Calculated results with some random noise added

- baddeleyite-type HfO2, Si replacing a Hf atom paired with Ti in place of one Hf atom: approximate HSE06 (remark: the host may rearrange around Si_Hf–Ti_Hf(+2)) binding energy for Si_Hf(+1) + Ti_Hf(+1) → Si_Hf–Ti_Hf(+2) 0.33 eV
- c-Si, 1NN complex of the Ag_Si substitutional defect with the H interstitial: approximate HSE06 (remark: at or just beyond a band edge in HSE06) ε(+2/+1) − E_V -0.36 eV
- 4H-SiC, 0 state of Hf(i): approximate HSE06 (remark: The lowest form's or the saddle's largest moves, in the smaller cell and then in HSE06, add up to over 0.8 Å, so HSE06's value is less sure) long-range migration barrier (within the (0 0 1) plane) 1.58 eV
- wurtzite GaN, nearest-neighbor pair of substitutional Sn on the Ga sublattice and Sn on the Ga site: approximate HSE06 fixed-charge binding energy for Sn_Ga(+1) + Sn_Ga(+1) → Sn_Ga–Sn_Ga(+2) -0.35 eV